Source of all values: a machine-learned model estimating the named method's output, not calculations or measurements. Some random noise has been added.

Next is a substitutional As atom at the interface that Ge(111) forms with PdGe (remark: an idealized interface), where ML-predicted r2SCAN puts the segregation energy at -1.3 eV.
In this work, the segregation energy per atom (most stable interface position minus a position inside the semiconductor) for interstitial Hf at the boundary between Si(001) and a film of BaGe6 (remark: an idealized interface) at the ML-predicted r2SCAN level is -2.4 eV.
Property: interface segregation energy; system: NbCr2 on Si(111) with a single W interstitial at the interface (remark: an idealized interface); ML-predicted r2SCAN value: -2.7 eV.
When Sn on the Si sublattice at the interface of SiGe(110) with an overlayer of K (remark: an idealized interface) is treated with ML-predicted r2SCAN, the dopant segregation energy (best interface site relative to the semiconductor interior, negative if the interface is preferred) is -0.34 eV.
Next is one In atom in place of a host Si atom sitting between the Sn film and the Si(110) surface (remark: an idealized interface), where ML-predicted r2SCAN puts the interfacial segregation energy at -1.0 eV.
The value we adopt for the ML-predicted r2SCAN dopant segregation energy (best interface site relative to the semiconductor interior, negative if the interface is preferred) of the In-on-Si substitution at the interface of amorphous Al0.6Si0.4O1.7 on Si(001) (remark: an idealized interface; a learned potential made the glass) is about -0.26 eV.
Estimated bulk-to-interface transfer energy (dopant energy at the best interface site minus that in the semiconductor) for HfN on Si(110) with an interstitial Al atom at the interface (remark: an idealized interface) (ML-predicted r2SCAN): -2.0 eV.
In the case of the Pt interstitial at the junction of HfSn (relaxed from COD 2310242) and SiGe(110) (remark: an idealized interface), the dopant segregation energy (positive if the dopant prefers the semiconductor interior to every interface site) from ML-predicted r2SCAN is -3.1 eV.
Within ML-predicted r2SCAN, the segregation energy per atom (most stable interface position minus a position inside the semiconductor) for one Mn atom in an interstitial position at the junction of Nb3Ge and Si(111) (remark: an idealized interface) comes to -2.8 eV.
The value we adopt for the ML-predicted r2SCAN interfacial dopant segregation energy of an interstitial Al atom at the interface that Si(111) forms with ScSi (remark: an idealized interface) is about -1.4 eV.
